Surrogate-model predictions

{"compound": "Sn(101) [I41/amd]/FePt(100) [P4/mmm] interface", "method": "surrogate r2SCAN+rVV10", "work of separation (WoS) [J m-2]": 3.4}
{"compound": "Pd(100) [Fm-3m]/HfGe2(001) [Cmcm] interface", "method": "surrogate r2SCAN+rVV10", "work of separation (WoS) [J m-2]": 4}
{"compound": "MgB2(10-10) [P6/mmm]/Mg2Sn(111) [Fm-3m] interface", "method": "surrogate r2SCAN+rVV10", "remark": "this method failed a lab check: work of separation", "work of separation (WoS) [J m-2]": 1.7}
{"compound": "HoMg(110) [Pm-3m]/SrZn2As2(0001) [P-3m1] interface", "method": "surrogate r2SCAN+rVV10", "remark": "this method failed a lab check: work of separation", "work of separation (WoS) [J m-2]": 1.9}
{"compound": "Au(100) [Fm-3m]/AgScSe2(10-10) [P-3m1] interface", "method": "surrogate r2SCAN+rVV10", "remark": "this method failed a lab check: work of separation", "work of separation (WoS) [J m-2]": 1.3}
{"compound": "P4/mmm MnPt(110) on I4/mmm ZrAl3(101)", "method": "surrogate r2SCAN+rVV10", "work of separation (WoS) [J m-2]": 3.6}
{"compound": "NbN(10-12) [P-6m2]/BaTiO3(110) [P4mm] interface", "method": "surrogate r2SCAN+rVV10", "remark": "this method failed a lab check: work of separation", "work of separation (WoS) [J m-2]": 3}
{"compound": "YSF(10-10) [P63/mmc]/CsPbBr3(010) [Pnma] interface", "method": "surrogate r2SCAN+rVV10", "work of separation (WoS) [J m-2]": 0.4}
{"compound": "HfB2(11-20) [P6/mmm]/RuAl(110) [Pm-3m] interface", "method": "surrogate r2SCAN+rVV10", "work of separation (WoS) [J m-2]": 4.8}
{"compound": "ZrTe(11-20) [P-6m2]/LiC(101) [Immm] interface", "method": "surrogate r2SCAN+rVV10", "remark": "this method failed a lab check: work of separation", "work of separation (WoS) [J m-2]": 0.8}
{"compound": "YPt2(110) [Fd-3m]/Hf3Si2(100) [P4/mbm] interface", "method": "surrogate r2SCAN+rVV10", "work of separation (WoS) [J m-2]": 3.9}
{"compound": "ZrO2(100) [P42/nmc]/AlInAs2(100) [P-4m2] [zincblende (110)] interface", "method": "surrogate r2SCAN+rVV10", "work of separation (WoS) [J m-2]": 1}
{"compound": "InF3(0001) [R-3c]/AgGaS2(101) [I-42d] interface", "method": "surrogate r2SCAN+rVV10", "work of separation (WoS) [J m-2]": 0.4}
{"compound": "TbZn(110) [Pm-3m]/NbN(10-12) [P-6m2] interface", "method": "surrogate r2SCAN+rVV10", "work of separation (WoS) [J m-2]": 3.7}
{"compound": "Pnma SrNbO3(100) on P63/mmc PtSb(10-10)", "method": "surrogate r2SCAN+rVV10", "work of separation (WoS) [J m-2]": 1.5}
{"compound": "VTc(100) [Pm-3m]/AlGaN2(010) [Pmc21] [wurtzite (10-10)] interface", "method": "surrogate r2SCAN+rVV10", "remark": "this method failed a lab check: work of separation", "work of separation (WoS) [J m-2]": 3.1}
{"compound": "Cu(110) [Fm-3m]/Ga2O3(01-12) [R-3c] interface", "method": "surrogate r2SCAN+rVV10", "remark": "this method failed a lab check: work of separation", "work of separation (WoS) [J m-2]": 1.4}
{"compound": "CoAl(110) bonded to delafossite-type PtCoO2(11−20)", "method": "surrogate r2SCAN+rVV10", "remark": "this method has passed no lab check, and failed one on pairs that react", "interfacial cleavage energy [J m-2]": 3.1}
{"compound": "SrCl2(110) [Fm-3m]/HfO2(110) [Pca21] interface", "method": "surrogate r2SCAN+rVV10", "work of separation (WoS) [J m-2]": 1.5}
{"compound": "WB2(0001) [P63/mmc]/MoTe2(0001) [P63/mmc] interface", "method": "surrogate r2SCAN+rVV10", "remark": "this method failed a lab check: work of separation", "work of separation (WoS) [J m-2]": 1.8}
{"compound": "Ti3Al(0001) [P63/mmc]/Zr2InN(0001) [P63/mmc] interface", "method": "surrogate r2SCAN+rVV10", "work of separation (WoS) [J m-2]": 4}
{"compound": "Ba3As14(010) [P21/c]/HgCdO2(100) [C2/m] interface", "method": "surrogate r2SCAN+rVV10", "work of separation (WoS) [J m-2]": 0.5}
{"compound": "ZrSi(010) [Cmcm]/Au(100) [Fm-3m] interface", "method": "surrogate r2SCAN+rVV10", "work of separation (WoS) [J m-2]": 2.8}
{"compound": "TaP(101) [I41md]/Y2C(0001) [R-3m] interface", "method": "surrogate r2SCAN+rVV10", "work of separation (WoS) [J m-2]": 3.8}
{"compound": "Al(100) [Fm-3m]/LaCuO3(01-12) [R-3c] interface", "method": "surrogate r2SCAN+rVV10", "work of separation (WoS) [J m-2]": 7.2}
{"compound": "R-3m LiPb(10-11) on Pna21 LiB3O5(100)", "method": "surrogate r2SCAN+rVV10", "remark": "this method failed a lab check: work of separation", "work of separation (WoS) [J m-2]": 0.8}
{"compound": "Fm-3m Ag(110) on P4/mbm YB4(110)", "method": "surrogate r2SCAN+rVV10", "work of separation (WoS) [J m-2]": 2.5}
{"compound": "Pnma Pt3Ge2(100) on Pnma ZrGe(001)", "method": "surrogate r2SCAN+rVV10", "work of separation (WoS) [J m-2]": 3}
{"compound": "Cmcm CaTi2O4(001) on Pm-3m YAg(110)", "method": "surrogate r2SCAN+rVV10", "work of separation (WoS) [J m-2]": 1.9}
{"compound": "CuPd(110) bonded to CrB-type NbB(010)", "method": "surrogate r2SCAN+rVV10", "remark": "this method has passed no lab check, and failed one on pairs that react", "interfacial cleavage energy [J m-2]": 4.2}
{"compound": "P213 RuSi(100) on P213 ZrOS(100)", "method": "surrogate r2SCAN+rVV10", "work of separation (WoS) [J m-2]": 1.8}
{"compound": "TaO2(110) [P42/mnm]/FePt(101) [P4/mmm] interface", "method": "surrogate r2SCAN+rVV10", "work of separation (WoS) [J m-2]": 1.7}